Formula, Space group, System, Functional, Remark, Result
K2Au2SnS4, P-1, -, ML-r2SCAN+rVV10, without LO-TO splitting, highest phonon wavenumber at q = 0 (without LO–TO splitting) 369 1/cm
Cu (001) coating on CeO2 (110) (fluorite type), -, -, ML-r2SCAN+rVV10, this method failed a lab check, work of separation W_sep 1.4 J/m2
CdGa2O2, P-3m1, (10-14) surface, ML-RPBE, -, ΔE_CO* (RPBE) -0.1 eV
a-Si32.78Y0.67O66.56, -, -, an ML model of a learned potential, -, volumetric mass density 2.2 g/cc
Os4SrB4, P42/n, -, ML-r2SCAN meta-GGA, -, room-temperature resistivity 145 μΩ-cm
SrPoPbO, Pm-3m, -, ML-r2SCAN meta-GGA, -, compression modulus 53 GPa
silicon(IV) oxide (SiO2), P21/c, As_Si, ML-r2SCAN+rVV10 with HSE06 band edges, further charges may be stable, transition level ε(0/-1) measured from the VBM 4.4 eV
hexagonal ZnO (10-10)/tetragonal CuInS2 (101) junction, -, -, ML-r2SCAN+rVV10 with HSE06 band edges, -, valence band offset Ev(ZnO) − Ev(CuInS2) -1.5 eV
Ga2Al2As2O9, Pbam, Si on Ga's site, ML-HSE06 hybrid DFT, further charges may be stable, transition level ε(+1/0) measured from the VBM 3.6 eV
rubidium tin triiodide (RbSnI3), Pnma, -, ML-r2SCAN and r2SCAN+rVV10, -, static εr 19
Sr3In2Si2Hg5Pt4, R3m, -, ML-r2SCAN meta-GGA, -, estimated bandgap energy 0.0 eV
K2Al10O14(OH)4·H2O, P-1, -, ML-r2SCAN meta-GGA, -, effective hole mass 7 m_0